crystal, symmetry, system, theory, result
Hg15Te8, "R3m, No. 160", -, ML-HSE, estimated band gap 0.20 eV
Ca3Si6Sn2P14, P42/mnm, -, ML-r²SCAN, hole effective mass mp* 0.93 m0
H36C31SN4O3, "P21/c, No. 14", (111) slab, ML-r²SCAN+rVV10, E_surf 0.13 J/m^2
MoNb, "Cmmm, No. 65", (110) slab, ML-r²SCAN+rVV10, WF 4.03 eV